AlMo₆Si (#200) was studied in ML-r2SCAN meta-GGA, where its universal elastic anisotropy index equals 0.149.
AlHCO₃ (#14) was studied in ML-r²SCAN+U+rVV10 shifted to the HSE06 gap, where its estimated blueshift of the absorption onset from the bandgap equals 0.224 eV.
P6₂22 NbGe₂ (0001) deposited on R3̄c InF₃ (0001) was studied in ML-r²SCAN+rVV10 with HSE06 band edges (remark: this method failed a lab check), where its ΦBp equals 5.50 eV.
Ag₄PbTe₅ (#87) was studied in ML-r²SCAN+rVV10, where its average interband contribution to Im(ε) in the 800–2500 nm range equals 31.7.
Within ML-r2SCAN meta-GGA, Al₃B₂In₃O₁₂ (#5) is found to have a mean atomic volume of 9.96 Å3/atom.
FNO₄Y₄ (#164) was studied in ML-r²SCAN+SOC, where its spin splitting of the conduction band equals 0.0 meV.
Within ML-r2SCAN meta-GGA, GaMn₃Ti (#63) is found to have a lightness in the CIE L*a*b* color space of 77.3.
Within ML-r2SCAN meta-GGA, Mg₂PtTm₃Zn (#11) is found to have a VLT (10 nm film) of 28.3 %.